Learned estimates of DFT results for real and hypothetical materials (not calculations)

| Compound | Space group | Case | Theory | Remark | Result |
|---|---|---|---|---|---|
| Li<sub>2</sub>Cu<sub>4</sub>BC<sub>5</sub>N<sub>2</sub> | P3m1, trigonal | - | ML-r2SCAN+rVV10 | - | E<sub>f</sub> -0.14 eV atom⁻¹ |
| C15 LuIr<sub>2</sub>(100)/cubic LiBr(110) | - | - | ML-r2SCAN+rVV10 with HSE06 band edges | this method failed a lab check | electron injection barrier 2.62 eV |
| Rh4Si3Sb | Pm | - | ML-r2SCAN | - | E<sub>f</sub> -0.70 eV atom⁻¹ |
| Cu(111) coating on cubic perovskite-type SrMoO<sub>3</sub>(110) | - | - | ML-r2SCAN+rVV10 | this method failed a lab check | interfacial cleavage energy 1.50 J/m² |
| Eu<sub>2</sub>HoMnAl<sub>9</sub> | P-62m, hexagonal | - | ML-r2SCAN | - | E<sub>f</sub> -0.40 eV atom⁻¹ |
| Zn<sub>2</sub>Tl<sub>2</sub>GeS<sub>4</sub> | C222, orthorhombic | - | ML-DD-RSH-CAM with spin-orbit coupling | - | predicted bandgap 1.70 eV |
| largely disordered Tl<sub>3</sub>Ti/a-Al<sub>2</sub>O<sub>3</sub>, with 2 interfacial O atoms per nm² | - | - | ML-r2SCAN | a learned potential made the glass; this method failed a lab check | effective workfunction Φ<sub>eff</sub> 3.94 eV |
| CsMgCoH<sub>6</sub>(2-1-12) surface | P312, trigonal | - | ML-r2SCAN | - | surface energy σ 0.32 J/m² |
| Sr<sub>5</sub>Ta<sub>4</sub>O<sub>15</sub> | P-3m1, trigonal | O vacancy (Vac<sub>O</sub>) diffusion, ion charge: -2, path: the easiest | ML-HSE06 on a learned potential's paths | - | migration barrier 0.99 eV |
| Sr<sub>3</sub>Ge<sub>2</sub>O<sub>7</sub> | I4/mmm, tetragonal | - | ML-r2SCAN | - | E<sub>f</sub> -2.59 eV atom⁻¹ |
| ScLaO<sub>2</sub>(O<sub>2</sub>) | Cm, monoclinic | Cl on the O site | ML-r2SCAN with HSE06 band edges | further charges may be stable | (+/0) donor level above the valence band 2.05 eV |
| Ba<sub>2</sub>AgF<sub>8</sub>(112) surface | Immm, orthorhombic | from the bulk band edges | ML-r2SCAN | - | ionization energy 7.93 eV |
| Os(0001) on KTaO3(110) (cubic perovskite structure) | - | - | ML-r2SCAN+rVV10 with HSE06 band edges | - | electron injection barrier 0.00 eV |
| β-Al0.75Ga1.25O3/β-In0.25Ga1.75O3 on β-Al0.25In0.5Ga1.25O3(010) | - | - | an ML model of a dielectric-dependent hybrid+SOC | this method failed a lab check | conduction band lineup (β-In<sub>0.25</sub>Ga<sub>1.75</sub>O<sub>3</sub> measured from β-Al<sub>0.75</sub>Ga<sub>1.25</sub>O<sub>3</sub>) -0.85 eV |
| P | Cmce, orthorhombic | dilute substitutional B | ML-r2SCAN+rVV10 | - | solution energy relative to the elemental solute 0.88 eV |
| amorphous NbTaO5 on monolayer MoTe2 | - | - | ML-r2SCAN with hybrid band edges | a learned potential made the glass; this method failed a lab check | conduction band discontinuity (barrier for electrons) -0.03 eV |
| CuAu<sub>2</sub> | P-3m1, trigonal | - | ML-r2SCAN | - | free-carrier plasma frequency 8.53 eV |
| BaCdO2 | Pnma | (014) surface | ML-r2SCAN+rVV10 | - | surface energy σ 1.05 J/m² |
| CdLu<sub>2</sub>O<sub>4</sub> | Cmcm, orthorhombic | - | ML-r2SCAN | - | static relative permittivity 22.1 |
| monolayer MoS2 on Co(10-10) | - | - | ML-r2SCAN+rVV10 with HSE06 band edges | this method failed a lab check | electron injection barrier 0.68 eV |
| ZrSi2-type HfGe<sub>2</sub>(010)/rock-salt LiI(110), coincidence cell 3 | - | - | ML-r2SCAN+rVV10 with HSE06 band edges | this method failed a lab check | electron injection barrier 1.97 eV |
| glassy Si<sub>0.91</sub>Sn<sub>0.09</sub>O<sub>2</sub> | - | - | ML-r2SCAN with HSE06's shift | a learned potential made the glass; this method failed a lab check | predicted Tauc gap 5.48 eV |
| Hf<sub>3</sub>Ni | Pm-3n, cubic | migration of the Hf interstitial, path: the easiest | ML-r2SCAN on a learned potential's paths | - | migration barrier 0.30 eV |
| NbCu3Ni2Te5 | Amm2 | - | ML-r2SCAN | - | predicted bandgap 0.00 eV |